{"compound": "Zr6Al6Sn2C9", "space_group": "P-3m1", "system": "(10-10) surface", "method": "ML-RPBE", "N adsorption energy (RPBE) [eV]": -0.50}
{"compound": "Al₄Cd₃Ge₃As₉P", "space_group": "Pc, No. 7", "method": "ML-DD-r2SCANH with spin-orbit coupling", "estimated bandgap [eV]": 1.56}
{"compound": "Mg₂CrAgB₆F₂₄", "space_group": "P2₁/c, No. 14", "method": "ML-r2SCAN meta-GGA", "electron effective mass [mₑ]": 36}
{"compound": "Y2SiO5", "space_group": "Pnnm", "system": "(110) surface", "method": "ML-r2SCAN meta-GGA", "E_vac − E_VBM [eV]": 6.35}
{"compound": "amorphous Ga11Te8Se81", "method": "ML-r2SCAN+D3", "remark": "a learned potential made the glass", "estimated E_g (without band tails) [eV]": 1.26}
{"compound": "Bi₇InGe₆O₂₄", "space_group": "R3, No. 146", "system": "(10-10) facet", "method": "ML-r2SCAN meta-GGA", "specific surface energy [J/m2]": 0.80}
{"compound": "interface between CoAl(110) and CaSnO₃(001)", "method": "ML-r2SCAN+rVV10", "remark": "this method failed a lab check", "work of separation [J/m2]": 2.31}
{"compound": "Y₃Co₃ReNi₃P₇", "space_group": "Pm, No. 6", "method": "ML-r2SCAN meta-GGA", "intraband plasma frequency [eV]": 2.15}
{"compound": "La₂Ir₃Al₉", "space_group": "Cmcm, No. 63", "method": "ML-r2SCAN meta-GGA", "intraband plasma frequency [eV]": 2.87}
{"compound": "YPd4In4", "space_group": "P63/mmc", "system": "neutral Y vacancy, Y-rich", "method": "ML-r2SCAN meta-GGA", "ΔE_f [eV]": 3.56}
{"compound": "DyMn₂Ge₂", "space_group": "I4/mmm, No. 139", "method": "ML-r2SCAN meta-GGA", "remark": "4f levels left out", "estimated bandgap [eV]": 0.00}
{"compound": "Mg₂CdTe₃", "space_group": "Cc, No. 9", "method": "ML-r2SCAN meta-GGA", "bulk modulus B [GPa]": 38.4}
{"compound": "SrYZnRuO₆", "space_group": "Fmm2, No. 42", "method": "ML-r2SCAN and HSE06", "static dielectric constant": 23.8}
{"compound": "AgAuAl₂Te₄", "space_group": "I-4, No. 82", "system": "for T = 300 K", "method": "ML-r2SCAN+rVV10", "κ_L (isotopically pure) [W m⁻¹ K⁻¹]": 0.47}
{"compound": "MnPd₇Be₈", "space_group": "Pm-3m, No. 221", "method": "ML-r2SCAN meta-GGA", "elastic shear modulus [GPa]": 78}
{"compound": "Mg3Rh2Si", "space_group": "Fd-3m", "method": "ML-r2SCAN meta-GGA", "bulk modulus B [GPa]": 114}